Estimated by a model fitted to DFT

Compound, Space group, System, Theory, Migration barrier [eV]
LaAlO3, R-3c, "diffusion of interstitial iron, rhombohedral, q = +3", surrogate r2SCAN, 1.9
SiC, F-43m, "Fe migration by the interstitial mechanism, 3C, charge +1", ML-predicted r2SCAN, 2.57
InP, F-43m, "K migration by the interstitial mechanism, zinc-blende, charge +1", ML-r2SCAN, 1.21
ZrO2, P42/nmc, "diffusion of zirconium-site tin via zirconium vacancies, tetragonal, q = -4", ML-predicted r2SCAN, 2.96
TiSi2, Fddd, "diffusion of silicon-site sulfur via silicon vacancies, C54", ML-r2SCAN, 0.95
ZrN, Fm-3m, "diffusion of nitrogen-site bismuth via nitrogen vacancies, rock-salt", ML-r2SCAN, 4.12
ZrSiO4, I41/amd, "Ge migration by the interstitial mechanism, zircon-type, charge 0", ML-HSE06, 0.63
Si2N2O, Cmc21, "diffusion of interstitial platinum, orthorhombic, q = +1", surrogate r2SCAN, 0.64